Estimates, from a fitted model

Columns: ML-estimated fundamental band gap [electron volts]; ML-estimated bulk modulus [gigapascals]; ML-estimated atomic volume [Å³]; ML-estimated highest phonon frequency [cm⁻¹]; ML-estimated Debye temperature [K]
dicesium selenide 3.26 13.8 44.1 100 114
Rb2Si2Cd3S8 3.28 27.4 25.5 560 216
In(AgTe)3 0.76 32.2 28.1 180 137
SrEuCu2Se4 1.29 54 23.3 210 211
Li2EuSiSe4 2.44 38.8 23.3 440 235
CdICl 4.20 20.1 30.4 210 142
BaBe0.03Mg1.97Sb2 1.11 37.0 31.9 270 257
Nb2Ni3C12N14O5 3.59 25.9 18.13 2300 277